{"formula": "Bi₂F₈Pt", "sg": "P1̄", "xc": "ML-r2SCAN+rVV10", "elastic modulus c66 [GPa]": 25.1}
{"formula": "PtTe₃Y₄", "sg": "I4/mmm", "xc": "ML-r²SCAN", "elastic modulus c66 [GPa]": 26.4}
{"formula": "Al₄CuLa₂Pt", "sg": "Amm2", "xc": "ML-r²SCAN", "elastic modulus c66 [GPa]": 78.8}
{"formula": "H₂MgO₈Se₂", "sg": "P2₁/c", "xc": "ML-r²SCAN", "elastic modulus c66 [GPa]": 22.1}